Estimated by a model fitted to DFT

Within ML-predicted HSE06, In on Hf's site next to interstitial N in monoclinic HfO2 is found to have a binding energy of the pair in charge state 0 of 0.59 eV.
Within surrogate HSE06, the Co_i defect directly beside a vacant O site in α-Al2O3 is found to have a fixed-charge binding energy for v_O(0) + Co_i(-1) → v_O–Co_i(-1) of 2.31 eV.